Wherever a method is named below, the value is a machine-learned estimate of what it would give, not a calculation or measurement. Some random noise has been added.

The table lists the ML-predicted r2SCAN interface segregation energy (referenced to the dopant inside the semiconductor, negative if the best interface site attracts it) for the Ga-on-Si substitution at the interface of Si(001) with an overlayer of LaCu2 (remark: an idealized interface) as -0.9 eV.
If you need the interface segregation energy (referenced to the dopant inside the semiconductor, negative if the best interface site attracts it) for one Zr atom in an interstitial position in the interfacial region of ScPd2Ga/Si(001) (remark: an idealized interface), ML-predicted r2SCAN gives -2.0 eV.
For reference, the ML-predicted r2SCAN relaxed adhesion energy (work per area to split the interface, minimized over which surface keeps the impurity) for Na(110) bonded to B-ended rhombohedral MoB2-type MoB2(0001) with B at a dose of 9.9e14 cm^-2 in between (remark: not checked against measurements) is 1.3 J/m2.
Density functional theory with ML-predicted r2SCAN puts the relaxed adhesion energy (work per area to split the interface, minimized over which surface keeps the impurity) for Bi(0001) deposited over N at an areal density of 4.1 nm^-2 on Ta-ended Ta2AlC(0001) (211 MAX structure) (remark: not checked against measurements) at 1.05 J/m2.
ML-predicted r2SCAN predicts the interfacial segregation energy (energy at the preferred interface site, taking the semiconductor interior as zero) for an interface between Ni3Sn4 (relaxed from COD 2106093) and Si(111) containing an extra Au atom between lattice sites (remark: an idealized interface) to be -3.43 eV.
In the ML-predicted r2SCAN description of the C interstitial at an interface site in the Hf/SiGe(001) stack (remark: an idealized interface), the interface segregation energy (lowest-energy interface site minus semiconductor bulk site) is -3.02 eV.
